{"formula": "monoclinic CdPSbSn", "sg": "Cc, #9", "case": "Sb-site vanadium, under the most favorable growth conditions for the defect", "xc": "ML-r²SCAN+rVV10 with HSE06 band edges", "remark": "further charges may be stable", "formation energy for E_F in the middle of the band gap [eV]": 2.4}
{"formula": "stannite Ag₂S₄SiZn", "case": "vacancy on the Zn sublattice, under the most favorable growth conditions for the defect", "xc": "ML-r²SCAN with HSE06 band edges", "remark": "further charges may be stable", "formation energy for E_F in the middle of the band gap [eV]": 0.2}
{"formula": "trigonal AsGaO₆Ti", "sg": "P3̄1c, #163", "case": "vacancy on the Ti sublattice, under the most favorable growth conditions for the defect", "xc": "ML-r²SCAN with HSE06 band edges", "remark": "further charges may be stable", "formation energy for E_F in the middle of the band gap [eV]": 6.2}
{"formula": "cubic ordered Ba₀.₂₅Ca₀.₇₅O", "sg": "Pm3̄m, #221", "case": "O-site Br", "xc": "an ML model of the study of a defect (r²SCAN, against HSE06's band edges)", "remark": "further charges may be stable", "defect formation energy E_f (E_F at midgap, most favorable chemical potentials) [eV]": 1.0}
{"formula": "cubic silica", "sg": "Ia3̄d, #230", "case": "Si-site Cu, under the most favorable growth conditions for the defect", "xc": "ML-r²SCAN with HSE06 band edges", "remark": "further charges may be stable", "formation energy for E_F in the middle of the band gap [eV]": 3.2}
{"formula": "Ca2Ti3O8", "sg": "C2/m", "case": "Na on Ca's site, in the growth that favours it most", "xc": "ML-r²SCAN with HSE06 band edges", "remark": "further charges may be stable", "formation energy for E_F in the middle of the band gap [eV]": 0.5}
{"formula": "SrAgP", "sg": "P-62m", "case": "P vacancy, in the growth that favours it most", "xc": "ML-r²SCAN with HSE06 band edges", "remark": "further charges may be stable", "formation energy for E_F in the middle of the band gap [eV]": 1.2}
{"formula": "HgBe2Se3", "sg": "Fdd2", "case": "interstitial Hg, in the growth that favours it most", "xc": "ML-r²SCAN with HSE06 band edges", "remark": "further charges may be stable", "formation energy for E_F in the middle of the band gap [eV]": 2.8}
{"formula": "orthorhombic Mg₂N₄NbY", "sg": "Pmn2₁, #31", "case": "N-site Se, under the most favorable growth conditions for the defect", "xc": "ML-r²SCAN with HSE06 band edges", "remark": "further charges may be stable", "formation energy for E_F in the middle of the band gap [eV]": 1.7}
{"formula": "orthorhombic lead carbonate", "sg": "Pnma, #62", "case": "H interstitial, under the most favorable growth conditions for the defect", "xc": "ML-r²SCAN with HSE06 band edges", "remark": "further charges may be stable", "formation energy for E_F in the middle of the band gap [eV]": 0.9}
{"formula": "Na2CeAg2S4", "sg": "C2/m", "case": "S vacancy, in the growth that favours it most", "xc": "ML-r²SCAN with HSE06 band edges", "remark": "further charges may be stable", "formation energy for E_F in the middle of the band gap [eV]": 1.5}
{"formula": "tetragonal yttrium oxyfluoride", "sg": "P4/nmm, #129", "case": "H interstitial, under the most favorable growth conditions for the defect", "xc": "ML-r²SCAN with HSE06 band edges", "remark": "further charges may be stable", "formation energy for E_F in the middle of the band gap [eV]": 1.8}
{"formula": "orthorhombic iron ditelluride", "sg": "Pnnm, #58", "case": "Te-site N, under the most favorable growth conditions for the defect", "xc": "ML-r²SCAN with HSE06 band edges", "remark": "further charges may be stable", "formation energy for E_F in the middle of the band gap [eV]": 4.5}
{"formula": "Zn5TeS4", "sg": "P3m1", "case": "Te vacancy, in the growth that favours it most", "xc": "ML-r²SCAN+rVV10 with HSE06 band edges", "remark": "further charges may be stable", "formation energy for E_F in the middle of the band gap [eV]": 0.7}
{"formula": "tetragonal AgAlCd₂Se₄", "sg": "I4̄2m, #121", "case": "Se-site As", "xc": "an ML model of the study of a defect (r²SCAN+rVV10, against HSE06's band edges, with one trapped carrier's self-interaction removed)", "remark": "further charges may be stable", "defect formation energy E_f (E_F at midgap, most favorable chemical potentials) [eV]": 1.3}
{"formula": "tetragonal As₄BeHgSi₂", "sg": "I4̄, #82", "case": "Si-site Zn, under the most favorable growth conditions for the defect", "xc": "ML-r²SCAN+rVV10 with HSE06 band edges", "remark": "further charges may be stable", "formation energy for E_F in the middle of the band gap [eV]": 0.2}